Estimates for ideal, clean interfaces

{"formula": "Cu3Sn(001) with a Pd7Se4(110) overlayer", "xc": "ML-predicted r²SCAN+rVV10", "ideal work of separation (W_sep) [J/m2]": 2.1}
{"formula": "Nb(110) with a PtSi(100) overlayer", "xc": "ML-predicted r²SCAN+rVV10", "ideal work of separation (W_sep) [J/m2]": 4.05}